Surrogate-model predictions

Compound; Functional; Remark; Result
hexagonal close-packed lutetium(0001) on top of cubic ZrRu(110); surrogate r2SCAN+rVV10; -; work of separation per unit area 3.48 J/m^2
rhombohedral KDyS2(10-14) on top of cubic germanium(110); surrogate r2SCAN+rVV10; -; work of separation per unit area 0.62 J/m^2
tetragonal zirconium silicon selenide (001) on top of cubic hafnium nitride (100); surrogate r2SCAN+rVV10; -; work of separation per unit area 1.36 J/m^2
cubic trimolybdenum silicide (111) on top of cubic iron(100); surrogate r2SCAN+rVV10; -; work of separation per unit area 4.17 J/m^2
rhombohedral trinickel diselenide (10-11) on top of monoclinic neodymium diselenide (100); surrogate r2SCAN+rVV10; this method failed a lab check: work of separation; work of separation per unit area 1.11 J/m^2
hexagonal yttrium disilicide (11-20) on top of rhombohedral bismuth(0001); surrogate r2SCAN+rVV10; -; work of separation per unit area 0.65 J/m^2
tetragonal Mn2Au(110) on top of tetragonal Mo5Ge3(110); surrogate r2SCAN+rVV10; -; work of separation per unit area 3.15 J/m^2
TiN(001) on NiSi2(111) (fluorite structure); surrogate r2SCAN+rVV10; this method has passed no lab check, and failed one on pairs that react; interface separation energy 1.7 J/m^2
Fd-3m NdMg2(111) on Pmc21 AlGaN2(110) [wurtzite (10-10)]; surrogate r2SCAN+rVV10; this method failed a lab check: work of separation; work of separation per unit area 2.62 J/m^2
monoclinic magnesium tungstate (110) on top of cubic bismuth orthosilicate (110); surrogate r2SCAN+rVV10; -; work of separation per unit area 0.98 J/m^2
iridium(111) on an anti-CdI2-structured tantalum hemicarbide (01−12) substrate; surrogate r2SCAN+rVV10; this method has passed no lab check, and failed one on pairs that react; interface separation energy 4.77 J/m^2
face-centered cubic palladium(110) on top of orthorhombic molybdenum trioxide (100); surrogate r2SCAN+rVV10; this method failed a lab check: work of separation; work of separation per unit area 1.05 J/m^2